# Output of a DFT surrogate for known or invented materials (not first-principles results)

ML-r²SCAN+rVV10 with HSE06 band edges run on B2 TbMg(100) on orthorhombic Sr3P4(010) (remark: this method failed a lab check; 4f levels left out) finished: electron Schottky barrier = 0.25 eV
ML-r²SCAN+rVV10 with HSE06 band edges run on tetragonal Sn(110) on rhombohedral B(10-11) (remark: this method failed a lab check) finished: electron Schottky barrier = 1.64 eV
ML-r²SCAN+rVV10 with HSE06 band edges run on trigonal Ag2F(01-11) on orthorhombic ZrGeTe4(010) (remark: this method failed a lab check) finished: electron Schottky barrier = 0.33 eV
ML-r²SCAN+rVV10 with HSE06 band edges run on orthorhombic CuTe(001) on orthorhombic CsPbBr3(010) (remark: this method failed a lab check) finished: electron Schottky barrier = 1.01 eV
ML-r²SCAN+rVV10 with HSE06 band edges run on I4/mcm Mo5Ge3(100) on Fm-3m ZrO2(110) (remark: this method failed a lab check) finished: electron Schottky barrier = 1.29 eV
ML-r²SCAN+rVV10 with HSE06 band edges run on tetragonal TiAl3(101) on rhombohedral Al2O3(11-23) (remark: this method failed a lab check) finished: electron Schottky barrier = 3.51 eV
ML-r²SCAN+rVV10 with HSE06 band edges run on hexagonal Zr(0001) on monoclinic SrSiO3(11-1) (remark: this method failed a lab check) finished: electron Schottky barrier = 1.31 eV
ML-r²SCAN+rVV10 with HSE06 band edges run on AlB2-type YSi2(11-20) on orthorhombic SnS(100) (remark: this method failed a lab check) finished: electron Schottky barrier = 0.33 eV
ML-r²SCAN+rVV10 with HSE06 band edges run on C49 ZrSi2(010) on trigonal Si3N4(10-10) (remark: this method failed a lab check) finished: electron Schottky barrier = 3.69 eV
ML-r²SCAN+rVV10 with HSE06 band edges run on CsCl-type NdCd(110) on 4H SiC(0001)A (remark: this method failed a lab check; 4f levels left out) finished: electron Schottky barrier = 1.76 eV
ML-r²SCAN+rVV10 with HSE06 band edges run on cubic Cu3Au(100) on tetragonal SnO2(100) (remark: this method failed a lab check) finished: electron Schottky barrier = -0.26 eV
ML-r²SCAN+rVV10 with HSE06 band edges run on Pnnm CuSe2(101) on P42/nmc HfO2(001) (remark: this method failed a lab check) finished: electron Schottky barrier = 2.83 eV
ML-r²SCAN+rVV10 with HSE06 band edges run on Fm-3m YB12(100) on P21/m In6S7(100) (remark: this method failed a lab check) finished: electron Schottky barrier = 0.21 eV
ML-r²SCAN+rVV10 with HSE06 band edges run on I4/mmm TiAl3(101) on P42/nmc HfO2(101), fit 3 (remark: this method failed a lab check) finished: electron Schottky barrier = 1.74 eV
ML-r²SCAN+rVV10 with HSE06 band edges run on cubic LaNi2(110) on cubic BaS(100) (remark: this method failed a lab check) finished: electron Schottky barrier = 0.23 eV
ML-r²SCAN+rVV10 with HSE06 band edges run on hexagonal NbN(10-10) on monoclinic MnPS3(001) (remark: this method failed a lab check) finished: electron Schottky barrier = 1.82 eV
ML-r²SCAN+rVV10 with HSE06 band edges run on cubic LaRu2(111) on orthorhombic SrCO3(100) (remark: this method failed a lab check) finished: electron Schottky barrier = 1.73 eV
ML-r²SCAN+rVV10 with HSE06 band edges run on fcc Ag(100) on monoclinic LaVO4(001) (remark: this method failed a lab check) finished: electron Schottky barrier = 0.72 eV
ML-r²SCAN+rVV10 with HSE06 band edges run on orthorhombic NiSi(111) on tetragonal CuAlS2(110) (remark: this method failed a lab check) finished: electron Schottky barrier = 1.76 eV
ML-r²SCAN+rVV10 with HSE06 band edges run on fcc Pt(110) on tetragonal Ag2BaGeS4(110) (remark: this method failed a lab check) finished: electron Schottky barrier = 1.13 eV
ML-r²SCAN+rVV10 with HSE06 band edges run on P63/mmc AlTi4N3(0001) on R3m GeTe(11-20) (remark: this method failed a lab check) finished: electron Schottky barrier = 0.33 eV
ML-r²SCAN+rVV10 with HSE06 band edges run on Im-3m W(100) on P4/nmm BaZrN2(001) (remark: this method failed a lab check) finished: electron Schottky barrier = -0.09 eV
ML-r²SCAN+rVV10 with HSE06 band edges run on hexagonal NbAu2(10-10) on cubic CdTe(100) (remark: this method failed a lab check) finished: electron Schottky barrier = 0.37 eV
ML-r²SCAN+rVV10 with HSE06 band edges run on D0a TaNi3(100) on monoclinic MgV2O6(001) (remark: this method failed a lab check) finished: electron Schottky barrier = 0.58 eV
ML-r²SCAN+rVV10 with HSE06 band edges run on TiSi2(111) [Fddd] on rhombohedral MgB9N(0001) (remark: this method failed a lab check) finished: electron Schottky barrier = 0.90 eV
ML-r²SCAN+rVV10 with HSE06 band edges run on R-3m LiPb(10-11) on Cmcm YBO3(100) (remark: this method failed a lab check) finished: electron Schottky barrier = 2.28 eV
ML-r²SCAN+rVV10 with HSE06 band edges run on hexagonal Ti2InN(0001) on TiO2(101) [I41/amd] (remark: this method failed a lab check) finished: electron Schottky barrier = 0.05 eV
ML-r²SCAN+rVV10 with HSE06 band edges run on bcc Nb(111) on rhombohedral MgPdF6(01-12) (remark: this method failed a lab check) finished: electron Schottky barrier = 0.88 eV
ML-r²SCAN+rVV10 with HSE06 band edges run on trigonal Ti3O(0001) on rhombohedral Sr2NBr(0001) (remark: this method failed a lab check) finished: electron Schottky barrier = 1.10 eV
ML-r²SCAN+rVV10 with HSE06 band edges run on Fm-3m Ag(111) on P63mc AlN(11-20) (remark: this method failed a lab check) finished: electron Schottky barrier = 2.85 eV
ML-r²SCAN+rVV10 with HSE06 band edges run on cubic NiAl(110) on Sr4Sb2O(001) [I4/mmm] (remark: this method failed a lab check) finished: electron Schottky barrier = 0.52 eV
ML-r²SCAN+rVV10 with HSE06 band edges run on P42/mnm TaO2(100) on C2/c CaAl4O7(110) (remark: this method failed a lab check) finished: electron Schottky barrier = 1.60 eV